1. CeSc4Au3 [I4/mmm, No. 139]: ML-r2SCAN, from the Fermi surface ⟨ωp⟩ 2.93 eV